According to ML-r2SCAN, BaTaGe3 in P63/mmc has a bulk modulus divided by modulus of rigidity of 1.37.
According to ML-r2SCAN, rhombohedral La₈P₄S₃ in R3̄m, rhombohedral has a bulk modulus divided by modulus of rigidity of 1.76.
According to ML-r2SCAN, rhombohedral Mg₃Ag₂Al₇ in R3̄m, rhombohedral has a bulk modulus divided by modulus of rigidity of 2.62.
At the ML-r2SCAN level, La2B3I in P-6m2 shows a bulk modulus divided by modulus of rigidity of 1.50.
At the ML-r2SCAN level, orthorhombic FeNiSn in Pnma, orthorhombic shows a bulk modulus divided by modulus of rigidity of 2.94.
At the ML-r²SCAN+rVV10 level, CaSnSb2 in P-4m2 shows a bulk modulus divided by modulus of rigidity of 4.84.
At the ML-r2SCAN level, rhombohedral Mg₄Pt₃In in R3̄m, rhombohedral shows a bulk modulus divided by modulus of rigidity of 3.53.
According to ML-r2SCAN, monoclinic RbK₅F₆ in C2/m, monoclinic has a bulk modulus divided by modulus of rigidity of 1.96.
At the ML-r2SCAN level, tetragonal Zr₄MoN₄ in I4/m, tetragonal shows a bulk modulus divided by modulus of rigidity of 1.61.
According to ML-r2SCAN, Sr4Bi2BAu4 in P-4 has a bulk modulus divided by modulus of rigidity of 2.29.
At the ML-r²SCAN+rVV10 level, monoclinic Zn₃TeS₂ in Cc, monoclinic shows a bulk modulus divided by modulus of rigidity of 2.13.
At the ML-r²SCAN+rVV10 level, tetragonal Sr₂₀InSn₃Se₁₆ in I4/m, tetragonal shows a bulk modulus divided by modulus of rigidity of 1.59.
According to ML-r2SCAN, triclinic Ba₂YbBiO₆ in P1, triclinic has a bulk modulus divided by modulus of rigidity of 2.13.
According to ML-r2SCAN, rhombohedral Rh₄AuGa₃ in R3̄m, rhombohedral has a bulk modulus divided by modulus of rigidity of 2.88.
According to ML-r2SCAN, orthorhombic Sn₂CuGe₃ in Fmmm, orthorhombic has a bulk modulus divided by modulus of rigidity of 2.27.
At the ML-r2SCAN level, trigonal Nb₄Al₄Si₇C₁₄ in P3m1, trigonal shows a bulk modulus divided by modulus of rigidity of 1.38.